Crystal	Space group	System	Method	Remark	Result
Sn3Al on a HfO2 substrate	-	-	ML-r²SCAN	a learned potential made the glass; this method failed a lab check	effective work function (EWF) 3.80 eV
Ca(001) bonded to orthorhombic perovskite-type SrHfO3(001)	-	-	ML-r2SCAN+rVV10 with HSE06 band edges	-	n-type barrier height 0.79 eV
wolframite InNbO4	-	Nb self-interstitial (Nb_i)	ML-DD-RSH-CAM	further charges may be stable	transition level ε(0/−) measured from the VBM 5.03 eV
Sc4 Se5	I4/mmm	-	ML-r2SCAN+rVV10	-	ωp 3.71 eV